Machine-learning estimates, not calculations

CdGeAs2(101) [I-42d] deposited on ZnTe(100) [F-43m]
functional: surrogate r2SCAN+rVV10
W_sep: 0.52 J/m²

Ta(110) coating on rutile-structured SiO2(100)
functional: surrogate r2SCAN+rVV10
remark: this method failed a lab check: a work of adhesion's change between two substrates
W_sep: 1.37 J/m²

Sr(001) coating on NbB(010)
functional: surrogate r2SCAN+rVV10
remark: this method has passed no lab check, and failed one on pairs that react
W_sep: 1.55 J/m²

TiGa3(101) [I4/mmm] deposited on MnSb(10-10) [P6_3/mmc]
functional: surrogate r2SCAN+rVV10
W_sep: 1.94 J/m²

P6222 NbGe2(10-11) on Cmcm ZrSi2(010)
functional: surrogate r2SCAN+rVV10
W_sep: 3.18 J/m²

Fe3Al2Si4(010) [Cmcm] deposited on BaTe(100) [Fm-3m]
functional: surrogate r2SCAN+rVV10
remark: this method failed a lab check: work of separation
W_sep: 0.82 J/m²

Zr(0001) coating on TiSi-terminated Ti5Si3(10−11)
functional: surrogate r2SCAN+rVV10
remark: this method has passed no lab check, and failed one on pairs that react
W_sep: 3.52 J/m²

Cmmm Nb5B6(010) on P4/mmm NbRu(110)
functional: surrogate r2SCAN+rVV10
W_sep: 5.09 J/m²

TaNi2(001) [I4/mmm] deposited on ZrCoBi(100) [F-43m]
functional: surrogate r2SCAN+rVV10
remark: this method failed a lab check: work of separation
W_sep: 3.25 J/m²

ZrSiSe(001) [P4/nmm] deposited on LaGaO3(100) [Pnma]
functional: surrogate r2SCAN+rVV10
remark: this method failed a lab check: work of separation
W_sep: 0.38 J/m²

Pd3S(001) [Cmcm] deposited on ZrS3(001) [P2_1/m]
functional: surrogate r2SCAN+rVV10
remark: this method failed a lab check: work of separation
W_sep: 1.46 J/m²

P63/mmc AuSn(0001) on Pm-3m TmMg(100)
functional: surrogate r2SCAN+rVV10
W_sep: 3.44 J/m²

NiS(02-21) [R3m] deposited on InGaP2(100) [P-4m2] [zincblende (110)]
functional: surrogate r2SCAN+rVV10
remark: this method failed a lab check: work of separation
W_sep: 1.14 J/m²

Li(100) [Im-3m] deposited on RuO2(110) [P4_2/mnm]
functional: surrogate r2SCAN+rVV10
W_sep: 3.5 J/m²

LaRu2(100) [Fd-3m] deposited on TiO2(112) [I4_1/amd]
functional: surrogate r2SCAN+rVV10
remark: this method failed a lab check: work of separation
W_sep: 2.03 J/m²

Fm-3m Al(100) on P6/mmm ScB2(11-20)
functional: surrogate r2SCAN+rVV10
W_sep: 2.96 J/m²

Cu3Al(100) [Pmmn] deposited on VNi3(112) [I4/mmm]
functional: surrogate r2SCAN+rVV10
W_sep: 4.51 J/m²

Cs2PtCl6(110) [Fm-3m] deposited on VFeSb(110) [F-43m]
functional: surrogate r2SCAN+rVV10
W_sep: 1.31 J/m²

TaMoN(001) [P4/nmm] deposited on Cs2GeF6(110) [Fm-3m]
functional: surrogate r2SCAN+rVV10
remark: this method failed a lab check: work of separation
W_sep: 0.7 J/m²

LaTe(100) [Fm-3m] deposited on TmN(100) [Fm-3m]
functional: surrogate r2SCAN+rVV10
remark: this method failed a lab check: work of separation
W_sep: 1.24 J/m²

MoO2(100) [P4_2/mnm] deposited on ThOSe(001) [P4/nmm]
functional: surrogate r2SCAN+rVV10
remark: this method failed a lab check: work of separation
W_sep: 0.3 J/m²

Ta3B2(100) [P4/mbm] deposited on LuMg(110) [Pm-3m]
functional: surrogate r2SCAN+rVV10
W_sep: 3.5 J/m²

HoNiSb(110) [F-43m] deposited on GaSb(110) [F-43m]
functional: surrogate r2SCAN+rVV10
W_sep: 1.85 J/m²

SrTl(110) [Pm-3m] deposited on TaC(100) [Fm-3m]
functional: surrogate r2SCAN+rVV10
W_sep: 1.29 J/m²